Estimates for ideal, clean interfaces

With estimated r²SCAN+rVV10, we obtain for a film of trigonal Ho$_{2}$O$_{2}$Se(01$\bar{1}$1) on trigonal HfSe$_{2}$(0001) an ideal work of separation (W$_{sep}$) of 0.33 J/m².
Calculations on a film of cubic Ca(111) on tetragonal CuGaSe$_{2}$(110) with estimated r²SCAN+rVV10 (remark: this method failed a lab check: work of separation) yield an ideal work of separation (W$_{sep}$) of 1.76 J/m².
Calculations on a film of trigonal Ag$_{2}$F(10$\bar{1}$0) on rock-salt NiO(100) with estimated r²SCAN+rVV10 (remark: this method failed a lab check: work of separation) yield an ideal work of separation (W$_{sep}$) of 1.71 J/m².
With estimated r²SCAN+rVV10, we obtain for P4132 Ta3Al2C(110) on P4/mcc TaTe4(100) an ideal work of separation (W$_{sep}$) of 1.58 J/m².